{"compound": "Ir3Cd/a-Al2O3 stack", "method": "ML-DFT-r2SCAN", "remark": "a learned potential made the glass", "ideal work of separation with unrelaxed surfaces [J/m2]": 1.05}
{"compound": "Y2InB2CS9", "space_group": "P-1", "system": "(010) slab", "method": "ML-r2SCAN+rVV10", "surface energy γ [J/m2]": 0.29}
{"compound": "Sr2IrO4", "space_group": "I4/mmm", "system": "(101) slab", "method": "ML-DFT-r2SCAN", "E_vac − E_F [eV]": 2.94}
{"compound": "ZrO2–Bi2O3–La2O3 glass (76.5 mol% ZrO2, 17.3 mol% Bi2O3, 6.2 mol% La2O3)", "method": "ML-r2SCAN with HSE06's shift", "remark": "a learned potential made the glass; this method failed a lab check", "estimated E_Tauc [eV]": 3.90}
{"compound": "Rb3AsSe3", "space_group": "C2/c", "system": "temperature: 300", "method": "ML-r2SCAN+rVV10", "directionally averaged lattice thermal conductivity κ_l at 300 K for a monoisotopic composition (Peierls–Boltzmann equation, r2SCAN) [W/m-K]": 0.37}
{"compound": "CaCu2O4", "space_group": "I41/a", "system": "Cl on O's site", "method": "ML-r2SCAN with HSE06 band edges", "remark": "further charges may be stable", "(−1/0) level relative to the valence band maximum [eV]": 2.15}
{"compound": "Cu5Pd12Au5Se2", "space_group": "P-3m1", "method": "ML-DFT-r2SCAN", "formation enthalpy [eV atom⁻¹]": -0.12}
{"compound": "La4ON3", "space_group": "Pm-3m", "method": "ML-DFT-r2SCAN", "Drude plasma frequency [eV]": 3.85}
{"compound": "Co4Ga", "space_group": "I4/m", "method": "ML-DFT-PBEsol", "intrinsic resistivity at 300 K [uOhm cm]": 7.5}
{"compound": "RhP2", "space_group": "P21/c", "system": "(001) slab, from the bulk band edges", "method": "ML-r2SCAN+rVV10", "IP [eV]": 5.35}
{"compound": "α-MgSO4", "method": "ML-r2SCAN+rVV10", "shear modulus of elasticity [GPa]": 56}
{"compound": "PbSnP4N8", "space_group": "Pc", "method": "ML-DFT-r2SCAN", "remark": "without LO-TO splitting", "maximum zone-center phonon frequency (no LO-TO splitting) [1/cm]": 1253}